Estimates, from a fitted model

For each compound: ML-estimated zero-frequency dielectric constant; ML-estimated Young's modulus [GPa]; ML-estimated Hill shear modulus [GPa]; ML-estimated formation enthalpy [eV atom⁻¹]
Fe3Tm3CO11 | 20.1 165 62 -2.67
P-3m1 Al2N2CO2 | 6.9 148 57 -1.84
BiTbO3 | 29.3 113 44.4 -2.53
PbTi0.26Sn0.74O3 | 212 132 52 -1.85
CdBr | 13.4 23.7 9.0 -0.80
orthorhombic TiNbHoO6 (Pbcn, No. 60) | 25.1 187 72 -3.38
KSbW0.95Mo0.05O6 | 17.3 127 49.4 -2.03
Zn0.96Mg0.04F2 | 7.4 99 37.7 -2.70
Ti3Eu2CO11 | 23.6 173 66 -3.13
Re3Ca5NO18 | 10.8 74 29.1 -2.33
CaSr2Ge2O7 | 10.4 94 36.4 -2.78
Nb6PSb3O25 | 21.0 159 60 -2.42
K2Mo3Te2O14 | 18.0 53 20.1 -1.82
In2Ba3F12 | 10.6 67 27.0 -3.54
cubic Zn0.61Mn0.45Fe0.99Rh0.95O4 (Fd-3m, No. 227) | 14.2 154 56 -1.54
Sr2ErNbDy0.0144Eu0.0016O6.032 | 28.8 192 76 -3.43
Ga9TiDySrO18 | 24.9 206 78 -2.57
V2SnS7 | 14.2 46.3 18.8 -0.71
La2CuPtO6 | 16.6 127 47.1 -2.34
MoRuSrO6 | 16.4 95 35.6 -2.09
SnCoLa2O6 | 19.7 166 66 -2.79
CuZn2Se2O7 | 8.7 72 26.9 -1.23
I4/mmm BaSm2O4 | 22.6 139 56 -3.55
TiYAsO6 | 17.2 193 72 -2.84
LuO4Y2 | 13.1 182 70 -3.87
Na1.19Ag0.81MoO4 | 8.2 47.8 18.3 -1.75
Ca2ClCo5O9 | 10.7 111 42.8 -1.74
RbS0.5Se0.5F5 | 5.4 15.3 6.0 -2.21
orthorhombic Ti0.25Zr0.25Hf0.25Ge0.1Sn0.15O2 (Pbcn, No. 60) | 26.3 210 80 -3.16
KSb3 | 19.8 23.7 9.4 -0.23
SrLu2O4 | 18.3 177 73 -3.66
BrFeO5Se2 | 9.8 43.3 17.0 -1.02